Surrogate-model predictions

estimated r2SCAN+rVV10 run on CrB-type NiB (111) on top of tetragonal TiAl (110) finished: ideal work of separation = 3.6 J/m^2
estimated r2SCAN+rVV10 run on P63/mmc Be(0001) on Fm-3m NaI(110) (remark: this method failed a lab check: work of separation) finished: ideal work of separation = 0.34 J/m^2
estimated r2SCAN+rVV10 run on CsCl-type ThTe (110) on top of cubic CaS (100) (remark: this method failed a lab check: work of separation) finished: ideal work of separation = 0.66 J/m^2
estimated r2SCAN+rVV10 run on Cmcm CaAg(010) on P-3m1 SiTe2(01-11) finished: ideal work of separation = 1.54 J/m^2
estimated r2SCAN+rVV10 run on hexagonal BaAg5 (10-10) on top of orthorhombic Ni2Ge (100) finished: ideal work of separation = 1.86 J/m^2
estimated r2SCAN+rVV10 run on Fm-3m PtIn2(111) on F-43m AlAs(100) (remark: this method failed a lab check: work of separation) finished: ideal work of separation = 1.28 J/m^2
estimated r2SCAN+rVV10 run on P-4m2 Si3Ge(112) [diamond structure (110)] on R-3 CaSnO3(10-14) finished: ideal work of separation = 2.16 J/m^2
estimated r2SCAN+rVV10 run on P-6m2 NbN(10-10) on Fm-3m PrN(100) (remark: this method failed a lab check: work of separation) finished: ideal work of separation = 1.44 J/m^2
estimated r2SCAN+rVV10 run on C15 ZrW2 (111) on top of B2 HoMg (110) finished: ideal work of separation = 3.47 J/m^2
estimated r2SCAN+rVV10 run on Cmcm Hf3AlN(021) on P63/mmc Hf(10-10) finished: ideal work of separation = 4.72 J/m^2
estimated r2SCAN+rVV10 run on Pmn21 TaIrTe4(001) on P63/mmc WS2(0001) (remark: this method failed a lab check: work of separation) finished: ideal work of separation = 0.26 J/m^2
estimated r2SCAN+rVV10 run on Fm-3m Co(111) on Fm-3m Pd(100) finished: ideal work of separation = 3.81 J/m^2
estimated r2SCAN+rVV10 run on NaTl-type LiGa (110) on top of cubic ZrO2 (110) (remark: this method failed a lab check: work of separation) finished: ideal work of separation = 1.5 J/m^2
estimated r2SCAN+rVV10 run on P6/mmm YSi2(11-20) on P6422 TaSi2(0001) finished: ideal work of separation = 2.66 J/m^2
estimated r2SCAN+rVV10 run on tetragonal Mo5Si3 (110) on top of fcc Pd (110) finished: ideal work of separation = 4.89 J/m^2
estimated r2SCAN+rVV10 run on Fm-3m VH2(110) on Im-3m Na(110) finished: ideal work of separation = 0.87 J/m^2
estimated r2SCAN+rVV10 run on Pm-3n Mo3Ge(100) on P21/c Bi2O3(10-1) (remark: this method failed a lab check: work of separation) finished: ideal work of separation = 1.36 J/m^2
estimated r2SCAN+rVV10 run on hexagonal AlB2 (0001) on top of cubic HfB12 (111) finished: ideal work of separation = 4.87 J/m^2
estimated r2SCAN+rVV10 run on monoclinic CoGe (110) on top of rhombohedral LiPb (10-11) finished: ideal work of separation = 1.73 J/m^2
estimated r2SCAN+rVV10 run on cubic HfRu (110) on top of tetragonal HgCdTe2 (001) [zincblende (100)] (remark: this method failed a lab check: work of separation) finished: ideal work of separation = 1.76 J/m^2
estimated r2SCAN+rVV10 run on cubic GaP (100) on top of tetragonal BaSrTi2O6 (110) [perovskite (100)] finished: ideal work of separation = 1.38 J/m^2
estimated r2SCAN+rVV10 run on orthorhombic CaAg (010) on top of cubic NaCl (100) (remark: this method failed a lab check: work of separation) finished: ideal work of separation = 0.4 J/m^2
estimated r2SCAN+rVV10 run on hexagonal Ti (10-11) on top of cubic Nb3Ge (100) finished: ideal work of separation = 4.32 J/m^2
estimated r2SCAN+rVV10 run on anti-ThCr2Si2-type Gd2BiO2 (101) on top of α-V2C (111) finished: ideal work of separation = 2.66 J/m^2
estimated r2SCAN+rVV10 run on bcc Na (110) on top of cubic Nb3Al2C (110) finished: ideal work of separation = 1.36 J/m^2
estimated r2SCAN+rVV10 run on tetragonal Ni3P (110) on top of rhombohedral PdCoO2 (01-12) finished: ideal work of separation = 2 J/m^2
estimated r2SCAN+rVV10 run on tetragonal NbAs (001) on top of tetragonal CoPt (001) finished: ideal work of separation = 4.57 J/m^2
estimated r2SCAN+rVV10 run on hexagonal Pd2Ge (11-21) on top of L10 NbIr (101) finished: ideal work of separation = 3.59 J/m^2
estimated r2SCAN+rVV10 run on hexagonal Ti2InN (0001) on top of rhombohedral Ba2BiSbO6 (10-11) (remark: this method failed a lab check: work of separation) finished: ideal work of separation = 3.45 J/m^2
estimated r2SCAN+rVV10 run on hexagonal YCu5 (11-21) on top of B2 VTc (110) finished: ideal work of separation = 3.67 J/m^2
estimated r2SCAN+rVV10 run on fcc Pb (110) on top of cubic YN (100) (remark: this method failed a lab check: work of separation) finished: ideal work of separation = 0.85 J/m^2
estimated r2SCAN+rVV10 run on orthorhombic Nb2C (201) on top of hexagonal Re (10-10) finished: ideal work of separation = 4.52 J/m^2